Output of a DFT surrogate for real and hypothetical materials (not first-principles results):

an ML model of a learned potential run on amorphous Ta₀.₅₅Ge₀.₄₅O₁.₁₆₁N₀.₇₄₂ finished: density (d) = 6.06 g/cc
an ML model of a learned potential run on amorphous P₂₈Ge₂₀Se₈S₄₄ finished: density (d) = 2.87 g/cc
an ML model of a learned potential run on amorphous Sb29S71 finished: density (d) = 3.61 g/cc
an ML model of a learned potential run on amorphous Si₀.₄₁Ta₀.₃₆Y₀.₂₃O₁.₂₈N₀.₅₂₃ finished: density (d) = 5.43 g/cc